Surrogate-model predictions

crystal, theory, remark, work of separation [J/m²]
cubic LaH₂(111) with a B32 LiGa(111) overlayer, ML-r2SCAN+rVV10, -, 1
Cmcm ZrSi(010) on I4/mcm Mo2B(101), ML-r2SCAN+rVV10, -, 3.8
rhombohedral CrBr₃(0001) with a trigonal Ta₂C(0001) overlayer, ML-r2SCAN+rVV10, this method failed a lab check: work of separation, 0.8
H-phase Ti₂AlN(0001) with a tetragonal TaMoN(001) overlayer, ML-r2SCAN+rVV10, -, 3.4
rhombohedral KLaS₂(0001) with a body-centered cubic W(110) overlayer, ML-r2SCAN+rVV10, this method failed a lab check: work of separation, 0.3
orthorhombic ZrSi(010) with a hexagonal TiSe(101̄0) overlayer, ML-r2SCAN+rVV10, -, 1.2
tetragonal Zr₂Si(211) with a CaCu5-type ThIr₅(101̄0) overlayer, ML-r2SCAN+rVV10, -, 4.9
cubic Cu₃TaS₄(100) with a tetragonal ZrSiS(001) overlayer, ML-r2SCAN+rVV10, this method failed a lab check: work of separation, 0.6